Values estimated by a neural network for possibly hypothetical materials:

With ML-r2SCAN, we obtain for the orthorhombic Y$_{2}$Ru$_{5}$Ge$_{4}$ (221) surface (Cmce, No. 64) an E$_{surf}$ of 1.65 J m-2.

With ML-r²SCAN with HSE06 band edges, we obtain for Al on the H site in trigonal CsH$_{3}$Se$_{2}$O$_{8}$ (P3, No. 143) (remark: further charges may be stable) a (0/-) charge transition level above the VBM of 4.40 eV.

With ML-r²SCAN with HSE06 band edges, we obtain for an O-site vacancy in orthorhombic Zn$_{2}$GeO$_{4}$ (Fddd, No. 70) (in the growth that favours it most) (remark: further charges may be stable) a formation energy with the Fermi level at midgap of 0.62 eV.

Calculations on N on the O site in orthorhombic NiSO$_{4}$ (Cmcm, No. 63) with ML-r²SCAN with HSE06 band edges (remark: further charges may be stable) yield a (0/-) charge transition level above the VBM of 2.45 eV.

Calculations on amorphous Si78Y15Al7 oxynitride with 62% N with ML-r²SCAN with HSE06's shift (remark: a learned potential made the glass; this method failed a lab check) yield a predicted Tauc-plot optical bandgap of 4.60 eV.

With ML-r²SCAN+U, we obtain for orthorhombic MgIn$_{2}$Ga$_{3}$BiO$_{12}$ (Imma, No. 74) an electron effective mass m* of 0.70 mₑ.

With ML-r2SCAN, we obtain for monoclinic LaP$_{2}$O$_{2}$N$_{3}$ (Cm, No. 8) an incompressibility of 146 GPa.

Calculations on the (105) surface of ReCo2B4 (Immm) with ML-RPBE yield a RPBE ΔE$_{ads}$(*H) of -0.31 eV.

With ML-r²SCAN+rVV10, we obtain for tetragonal ordered CdTe$_{0.5}$Se$_{0.5}$ (I$\bar{4}$2d, No. 122) a predicted band gap E$_{g}$ of 1.04 eV.

Calculations on Ca2Y4HfSnBi4O8 (P-6m2) with ML-HSE06 yield a predicted band gap E$_{g}$ of 0.00 eV.

With ML-r²SCAN on a learned potential's paths, we obtain for N diffusion via vacancies in monoclinic Ba$_{8}$N$_{2}$S (C2/m, No. 12) (path: the easiest) a migration energy of 1.19 eV.

With ML-r²SCAN+rVV10, we obtain for SnO$_{2}$–ZnO–Al$_{2}$O$_{3}$ glass (57.9 mol% SnO$_{2}$, 32.8 mol% ZnO, 9.3 mol% Al$_{2}$O$_{3}$) (remark: a learned potential made the glass) an energy of formation of -1.94 eV per atom.

Calculations on Ta$_{2}$O$_{5}$–SiO$_{2}$–SrO glass (57.5 mol% Ta$_{2}$O$_{5}$, 33.1 mol% SiO$_{2}$, 9.4 mol% SrO) with ML-r²SCAN with HSE06's shift (remark: a learned potential made the glass; this method failed a lab check) yield a predicted Tauc-plot optical bandgap of 4.81 eV.

With ML-r2SCAN, we obtain for the hexagonal Zn$_{12}$W$_{11}$TeO$_{48}$ (0001) surface (P6$_{3}$mc, No. 186) (from the bulk band edges) an ionization potential (IP) of 8.02 eV.

With ML-r²SCAN+rVV10, we obtain for orthorhombic BaLiBiSb$_{2}$Pd$_{2}$Rh (Cmcm, No. 63) a predicted band gap E$_{g}$ of 0.00 eV.

With ML-r2SCAN, we obtain for SAlIrLa (F-43m) a predicted band gap E$_{g}$ of 0.00 eV.